At the ML-r2SCAN+rVV10 with HSE06 band edges level, a Ca vacancy defect (VCa) in SrCaSi6As4S8 (Imm2, no. 44) (in the growth limit that most favours this defect) (remark: further charges may be stable) shows a formation energy with Fermi level in mid gap of 1.2 eV. At the ML model of the study of a defect (r2SCAN, against HSE06's band edges) level, interstitial H (H_i) in Bi14Mo5O36 (C2, no. 5) (remark: further charges may be stable) shows a defect's formation energy in mid-gap, under the growth that favours it of 0.2 eV. At the ML-r2SCAN with HSE06 band edges level, K on the Sr site (KSr) in K2SrTi10O22 (Cm, no. 8) (in the growth limit that most favours this defect) (remark: further charges may be stable) shows a formation energy with Fermi level in mid gap of 0.5 eV. According to ML-r2SCAN+rVV10 with HSE06 band edges, F on S's site in KTbS2 (R-3m) (in the growth that favours it most) (remark: further charges may be stable) has a formation energy with Fermi level in mid gap of -0.3 eV.